These calculated values have been blurred a little, so none is exact.

For a film of Zr2Pd on GaAs(001) (remark: this method failed its lab check), the approximate r2SCAN with HSE06 band edges electron barrier is about 0.51 eV.
Modelling a film of Hf5Si3 on Si(110), with interfacial Ga (remark: this method failed its lab check) with approximate r2SCAN with HSE06 band edges, one finds that the electron barrier is about 1.20 eV.
Using approximate r2SCAN with hybrid band edges, we find that the electron barrier for the a-Al0.6P0.4O1.9/InGaP2 interface (remark: a learned potential made the glass; this method failed its lab check) is 3.43 eV.
The approximate r2SCAN+rVV10 with HSE06 band edges prediction for the electron barrier of P63/mmc Tc(10-11) on F-43m ZnS(110) (remark: this method failed a lab check: a barrier's change between two metals on one substrate) is about 0.80 eV.
